Surrogate-model predictions

Formula & Method & Remark & Work of separation W$_{sep}$ [J m-2] \\
\hline
cubic SrHg(111)/cubic YPt$_{3}$(100) junction & estimated r2SCAN+rVV10 & - & 2.85 \\
Pnma PtSi(101) on P42/mnm MgF2(110) & estimated r2SCAN+rVV10 & this method failed a lab check: work of separation & 0.57 \\
orthorhombic TlAgTe(100)/rhombohedral RbHoS$_{2}$(0001) junction & estimated r2SCAN+rVV10 & - & 0.56 \\
cubic ScPt$_{3}$(100)/cubic SrZrO$_{3}$(110) junction & estimated r2SCAN+rVV10 & this method failed a lab check: work of separation & 1.87 \\
P63/mmc MoTe2(0001) on P63/mmc CuScO2(11-22) & estimated r2SCAN+rVV10 & - & 0.45 \\
tetragonal CuBSe$_{2}$(101)/t-HfO$_{2}$(101) junction & estimated r2SCAN+rVV10 & - & 0.73 \\
tetragonal TiGa$_{3}$(112)/rhombohedral Ga$_{2}$O$_{3}$(01-12) junction & estimated r2SCAN+rVV10 & this method failed a lab check: work of separation & 1.9 \\
orthorhombic CoB(110)/cubic LaZn(100) junction & estimated r2SCAN+rVV10 & - & 3.77 \\
P63/mmc Mg(10-11) on I41/amd Sn(100) & estimated r2SCAN+rVV10 & - & 1.34 \\
tetragonal MnGa(001)/hexagonal PdTe(10-10) junction & estimated r2SCAN+rVV10 & - & 2.34 \\
orthorhombic BaZnOS(010)/orthorhombic BaZnF$_{4}$(010) junction & estimated r2SCAN+rVV10 & - & 0.45 \\
cubic YPd$_{3}$(100)/tetragonal SrS$_{2}$(112) junction & estimated r2SCAN+rVV10 & this method failed a lab check: work of separation & 1.98 \\